Estimates for ideal, clean interfaces

ML-estimated r²SCAN+rVV10 gives orthorhombic perovskite NaMgF3(010) covered by cubic YMg(110) (remark: this method failed a lab check: work of separation) a work of separation per unit area of 0.85 J/m2.
ML-estimated r²SCAN+rVV10 gives Y(0001) on HfO2(101) (tetragonal zirconia structure) (remark: this method failed a lab check: a work of adhesion's change between two substrates) an interface separation energy of 2.13 J/m2.
ML-estimated r²SCAN+rVV10 gives orthorhombic SnS(100) covered by trigonal NiTe2(0001) (remark: this method failed a lab check: work of separation) a work of separation per unit area of 0.39 J/m2.
ML-estimated r²SCAN+rVV10 gives F-43m CuI(100) on I-42d CuAlTe2(001) a work of separation per unit area of 1.18 J/m2.
ML-estimated r²SCAN+rVV10 gives Fm-3m TiC(100) on P63/mmc BaNiO3(11-20) (remark: this method failed a lab check: work of separation) a work of separation per unit area of 1.39 J/m2.
ML-estimated r²SCAN+rVV10 predicts that P21/c Pd7Se2(001) on I-42m Cu2CdSnS4(001) (remark: this method failed a lab check: work of separation) has a work of separation per unit area of 1.25 J/m2.
ML-estimated r²SCAN+rVV10 predicts that orthorhombic V6Si5(011) covered by CsCl-type TmTl(110) has a work of separation per unit area of 2.47 J/m2.
ML-estimated r²SCAN+rVV10 predicts that hexagonal ZrB2(10-11) covered by monoclinic CoGe(110) has a work of separation per unit area of 3.73 J/m2.
ML-estimated r²SCAN+rVV10 gives Im-3m K(110) on F-43m ZnS(110) (remark: this method failed a lab check: work of separation) a work of separation per unit area of 0.51 J/m2.
ML-estimated r²SCAN+rVV10 predicts that fcc Rh(111) covered by hexagonal Ru(10-10) has a work of separation per unit area of 5.32 J/m2.
ML-estimated r²SCAN+rVV10 predicts that cubic SrS(100) covered by AlB2-type YSi2(10-11) (remark: this method failed a lab check: work of separation) has a work of separation per unit area of 0.5 J/m2.
ML-estimated r²SCAN+rVV10 predicts that R-3m BaSiF6(10-10) on I-42m Zr3GeO8(001) has a work of separation per unit area of 0.46 J/m2.